Estimated by a model fitted to DFT

crystal, theory, remark, work of separation W_sep [J m-2]
rhombohedral Ge₄As₂Te₇(0001) covered by hexagonal Hf₂S(0001), ML-estimated r2SCAN+rVV10, this method failed a lab check: work of separation, 2.26
cubic NdN(100) covered by cubic NaI(100), ML-estimated r2SCAN+rVV10, -, 0.38
orthorhombic SnWO₄(010) covered by hexagonal ZnO(11-20), ML-estimated r2SCAN+rVV10, -, 0.81
Pm-3m TmIn3(110) on P63/mmc Nd(0001), ML-estimated r2SCAN+rVV10, -, 2.04